Approximate values from a learned model for possibly hypothetical materials (not simulated directly)

Calculations on U$_3$Co$_4$Ag$_3$Ge$_{10}$Pt$_3$ (I4/mmm) with ML-r²SCAN yield a wavelength of the dip in reflectivity of 499 nm.
With ML-r²SCAN, we obtain for Y5Ni4Zn (P4/mmm) a wavelength of the dip in reflectivity of 494 nm.